- Ag3TaS4 (P-43m), F on S's site: ML-HSE06 (remark: further charges may be stable) E(-1/0) - E_VBM 1.94 eV
- GaAlHgTe2Se2 (C2): ML-r²SCAN estimated bandgap 1.35 eV
- Ti3AlN(100) on t-ZrO2(100): ML-r²SCAN+rVV10 (remark: this method failed a lab check) work of interfacial separation 2.13 J m⁻²
- AlIn2Sb3 (I-4m2), hydrogen-on-antimony substitution: ML-r²SCAN+rVV10 with HSE06 band edges (remark: further charges may be stable) E(-1/0) - E_VBM 0.48 eV
- Tl4NaK3Br8 (R-3m), vacancy on the sodium sublattice: ML-r²SCAN+rVV10 with HSE06 band edges (remark: further charges may be stable) E(-1/0) - E_VBM 0.69 eV
- CaSi5Ge3Se14 (P21): ML-r²SCAN estimated bandgap 2.13 eV
- ErRbSiS4 (P212121): ML-r²SCAN+rVV10 hole effective mass m_p* 1.76 m0
- CeCrFeAl6 (C2/m), (101) surface: ML-r²SCAN WF 3.97 eV
- B23.2Si19.7O22.8N34.3 glass: ML-r²SCAN with HSE06's shift (remark: a learned potential made the glass; this method failed a lab check) estimated Tauc optical gap 4.68 eV
- Ga2RhSi (Pmmn), (012) face: ML-RPBE energy of hydrogen adsorption with the revised Perdew–Burke–Ernzerhof (RPBE) functional -0.10 eV
- Ga3LiRb2F12 (R-3m): ML-r²SCAN effective mass of electrons 0.57 m0
- Ag2GaBi (R-3m), neutral Bi vacancy, Bi-rich: ML-r²SCAN defect formation energy 0.58 eV